triclinic Tl₂NbMgPo₂O₂ (P1, no. 1) / ML-DFT-HSE06 / estimated band gap: 0.18 eV
orthorhombic GaSmS₃ (Pnma, no. 62) / ML-r²SCAN+rVV10 / shear elastic modulus: 39.1 GPa
Cu₂HgSiSe₄(010) contacted by TiAl₃(001) / ML-r²SCAN+rVV10 with HSE06 band edges (remark: this method failed a lab check) / φBn: 0.13 eV
rhombohedral Mo₃SeS₆ (R3m, no. 160) / ML-r²SCAN+rVV10 / average linear thermal expansion coefficient at 300 K: 7.6 ×10⁻⁶ K⁻¹
Lu₂WO₆(101) contacted by HoHg(110) / ML-r²SCAN+rVV10 with HSE06 band edges (remark: this method failed a lab check; 4f levels left out) / φBn: 0.41 eV
tetragonal PtNbTa₂ (P4₂/mmc, no. 131) / ML-DFT-r2SCAN / K0: 234 GPa
hexagonal Nd₂Ba₃F₁₂(11-20) slab (P-6, no. 174), from the bulk band edges / ML-DFT-HSE06 (remark: 4f levels left out) / ionization potential: 9.03 eV
orthorhombic FeAu₃(012) slab (Pmma, no. 51) / ML-DFT-r2SCAN / γ_surf: 0.98 J/m²
monoclinic LaAs₂ (P2₁/c, no. 14), Sc_As defect / ML-DFT-HSE06 (remark: further charges may be stable) / acceptor ionization energy (0/-1): 0.24 eV
rhombohedral ScNaO₂ (R-3m, no. 166) / ML-HSE06, on the structure from r²SCAN / electronic contribution to the relative permittivity at the HSE06 level: 3.35
orthorhombic Sr₆Br₇Cl₅ (Amm2, no. 38) / ML-r²SCAN+rVV10 / CBM effective mass: 0.48 m_0
hexagonal Sc₁₂SrS₁₉ (P6₃/mmc, no. 194), neutral V_Sr defect, Sr-rich / ML-DFT-r2SCAN / ΔEf: 6.52 eV
orthorhombic HgLa₃Se₂ (Immm, no. 71) / ML-DFT-r2SCAN / formation energy from the elements: -1.68 eV atom⁻¹
a-HfSiScOx (Hf:Si:Sc = 66:23:11) / ML-r²SCAN+rVV10 (remark: a learned potential made the glass) / energy of formation from the elements: -3.55 eV atom⁻¹
Hf–In–Ge metallic glass (67 at.% Hf, 12 at.% In and 21 at.% Ge) / ML-r²SCAN with HSE06's shift (remark: a learned potential made the glass; this method failed a lab check) / estimated Tauc bandgap Eg: 2.59 eV
orthorhombic Rh₂NbLaSb₂ (Pmn2₁, no. 31) / ML-DFT-r2SCAN / estimated band gap: 0.72 eV
orthorhombic Si₄Al₃Hf (Fmmm, no. 69) / ML-DFT-r2SCAN / K0: 106 GPa
Sr₃Ca on an a-Al₂O₃ substrate / ML-DFT-r2SCAN (remark: a learned potential made the glass) / unrelaxed W_sep: 2.55 J/m²
NiNb2N4 (P1), neutral Ni vacancy, Ni-rich / ML-DFT-r2SCAN / ΔEf: 1.78 eV
amorphous Ti-doped SiO2 (4 cation % Ti) / ML-DFT-HSE06 (remark: a learned potential made the glass) / estimated energy gap including band tails: 5.76 eV
monoclinic TaHfYO₆ (P2₁/c, no. 14) / ML-r²SCAN, quasi-harmonic to first order / average linear CTE at 300 K (r2SCAN): 6.0 ×10⁻⁶ K⁻¹
orthorhombic BiAg₂O₃ (Pnn2, no. 34) / ML-DFT-HSE06 / estimated band gap: 1.52 eV
amorphous Zn52Sn40Zr8 oxide / ML-r²SCAN+rVV10 (remark: a learned potential made the glass) / energy of formation from the elements: -1.86 eV atom⁻¹
cubic CoTiPo (F-43m, no. 216) / ML-DFT-r2SCAN / formation energy from the elements: -0.09 eV atom⁻¹